Estimates, from a fitted model

ML-estimated photoelectric work function [electron volts]
La₀.₄₁Ca₀.₅₉B₆ 2.73
Se0.0042N0.9958 4.95
Hg₂AgAlSe₄ 5.21
NdMn₂B₈ 3.79
CaGa₆ 3.97
BaCl₀.₂F₁.₈ 3.93
ZrYb₂Ge₂Ir 3.05
O₁₂RbS₂V₃ 5.06
TlBi0.74Sb0.26Te2 4.76
Pr₀.₄₃Sr₀.₅₇B₆ 2.65
Zr0.276Hf0.644Se 3.83
La₀.₅Ba₀.₅CdO₃ 4.45
OH₆NSnBr₃ 4.78
Sc₁.₉₈Zr₀.₀₂O₃.₀₂₆ 3.90
Ga1.97Si0.03O3 3.78
PbBi₁.₆₅Sb₀.₃₅Te₄ 5.10